| Compound | Symmetry | Theory | Remark | Result |
|---|---|---|---|---|
| Zr5Ga2N3 | R-3m, rhombohedral | ML-r2SCAN | without LO-TO splitting | maximum zone-center phonon frequency (no LO-TO splitting) 540 cm^-1 |
| Ge5Sb2K5 | P3m1, trigonal | ML-r2SCAN | - | predicted band gap 0.06 eV |
| La2Co3TePdO9 | C2/c, monoclinic | ML-r²SCAN+U | - | direction-averaged coefficient of linear thermal expansion (CLTE) at 300 K 7.4 10⁻⁶/K |
| CaCrO4(110) on top of SrS(100) | - | ML-r²SCAN+rVV10 with HSE06 band edges | - | Ev(CaCrO4) - Ev(SrS) -2.87 eV |